Output of a DFT surrogate for possibly hypothetical materials:

crystal & space group & system & functional & remark & result \\
\hline
β-Al0.5In0.5GaO3/β-Al0.5Ga1.5O3 on β-Ga2O3(001) & - & - & an ML model of a dielectric-dependent hybrid + spin-orbit coupling & this method failed a lab check & valence-band edge of β-Al$_{0.5}$In$_{0.5}$GaO$_{3}$ above that of β-Al$_{0.5}$Ga$_{1.5}$O$_{3}$ 0.20 eV \\
amorphous HfO$_{2}$–Al$_{2}$O$_{3}$–ZrO$_{2}$–Nb$_{2}$O$_{5}$ (43.6 mol% HfO$_{2}$, 20.5 mol% Al$_{2}$O$_{3}$, 28.2 mol% ZrO$_{2}$, 7.7 mol% Nb$_{2}$O$_{5}$) & - & - & ML-r2SCAN with HSE06's shift & a learned potential made the glass; this method failed a lab check & estimated optical band gap (Tauc) 4.53 eV \\
PtTaW & Imma & - & ML-r2SCAN & - & ω$_{p}$ 3.99 eV \\
BaTeS3 & Pnma & Cl on S's site, in the growth that favours it most & ML-r2SCAN+rVV10 with HSE06 band edges & further charges may be stable & defect formation energy with E$_{F}$ halfway between the VBM and CBM 1.10 eV \\
Im-3m W(110) on I-4 ZnGa2Se4(100) & - & - & ML-r2SCAN+rVV10 & this method failed a lab check & work of separation 1.97 J/m² \\
KTa$_{x}$Sb$_{1-x}$O$_{3}$ (x = 0.5)/KNbO$_{3}$ heterostructure, pseudomorphic on Sr$_{0.5}$Ca$_{0.5}$ZrO$_{3}$(001) & - & - & an ML model of a dielectric-dependent hybrid + spin-orbit coupling & this method failed a lab check & valence-band edge of KTa$_{0.5}$Sb$_{0.5}$O$_{3}$ above that of KNbO$_{3}$ -0.50 eV \\
VZrN & No. 129 & - & ML-r2SCAN+rVV10 & - & G 138 GPa \\
In$_{0.75}$Al$_{0.25}$As$_{0.9375}$P$_{0.0625}$/GaAs$_{1-x}$Sb$_{x}$ (x = 0.5625) heterostructure, pseudomorphic on InAs(110) & - & - & ML-HSE06 + spin-orbit coupling & this method failed a lab check & valence-band edge of In$_{0.75}$Al$_{0.25}$As$_{0.9375}$P$_{0.0625}$ above that of GaAs$_{0.4375}$Sb$_{0.5625}$ -0.56 eV \\
In0.0625Al0.3125Ga0.625Sb/In0.25Al0.75Sb on In0.25Al0.75Sb(001) & - & - & ML-HSE06 + spin-orbit coupling & this method failed a lab check & valence-band edge of In$_{0.0625}$Al$_{0.3125}$Ga$_{0.625}$Sb above that of In$_{0.25}$Al$_{0.75}$Sb 0.27 eV \\
IrNa$_{6}$KO$_{6}$ & No. 148 & - & ML-r2SCAN & - & bulk modulus B 60 GPa \\
trigonal ordered AgTe0.25Se0.25S0.5 & P-3m1 & - & ML-r2SCAN & - & formation energy from the elements -0.01 eV atom⁻¹ \\
double perovskite NbInBa$_{2}$O$_{6}$ & - & Ti substituting for Nb (Ti$_\text{Nb}$), at the chemical potential limit most favorable to the defect & ML-r2SCAN with HSE06 band edges & further charges may be stable & defect formation energy with E$_{F}$ halfway between the VBM and CBM -0.86 eV \\
Ca3MoN4 & Pmn21 & Ca migration by the interstitial mechanism, charge: 2, path: the easiest & ML-r2SCAN on a learned potential's paths & - & diffusion barrier 0.56 eV \\
Sb$_{2}$O$_{5}$Te & No. 39 & - & ML-r2SCAN and r2SCAN+rVV10 & - & ε(0) 23.7 \\
GdTaO$_{4}$(001) (P2/c) with an YNi$_{2}$(110) (Fd$\bar{3}$m) overlayer & - & - & ML-r2SCAN+rVV10 with HSE06 band edges & this method failed a lab check; 4f levels left out & n-type Schottky barrier height 1.15 eV \\
P63/mmc ZrNi3(0001) on Cm ScAl3N4(010) [wurtzite (11-20)] & - & - & ML-r2SCAN+rVV10 & this method failed a lab check & work of separation 2.40 J/m² \\
monolayer ZrS2 on Rh(110) & - & - & ML-r2SCAN+rVV10 & - & ideal work of separation (unrelaxed) 2.37 J/m² \\
Li2Sc2O & Fd-3m & - & ML-r2SCAN+rVV10 & - & formation energy from the elements -1.18 eV atom⁻¹ \\
Nd$_{7}$Mg$_{3}$Ge$_{16}$Ru$_{14}$ & No. 129 & - & ML-r2SCAN+rVV10 & - & bulk modulus B 127 GPa \\
amorphous TeO$_{2}$–Al$_{2}$O$_{3}$ (76.5 mol% TeO$_{2}$, 23.5 mol% Al$_{2}$O$_{3}$) & - & - & ML-r2SCAN+rVV10 & a learned potential made the glass & density ρ 4.77 g/cc \\
Ga$_{3}$CuRh$_{4}$ & No. 47 & neutral Rh-site vacancy (V$_\text{Rh}$), μ_Rh at the Rh-rich limit & ML-r2SCAN & - & defect formation enthalpy ΔH$_{f}$ 1.23 eV \\
amorphous SiO$_{2}$–P$_{2}$O$_{5}$ (96.4 mol% SiO$_{2}$, 3.6 mol% P$_{2}$O$_{5}$) & - & - & ML-r2SCAN with HSE06's shift & a learned potential made the glass; this method failed a lab check & estimated optical band gap (Tauc) 8.03 eV \\
AlFrTe$_{2}$ & No. 15 & - & ML-r2SCAN+rVV10 & - & electron effective mass 0.52 m_e \\
Ge2SiS6 & Ccce & - & ML-r2SCAN+rVV10 & - & formation energy from the elements -0.45 eV atom⁻¹ \\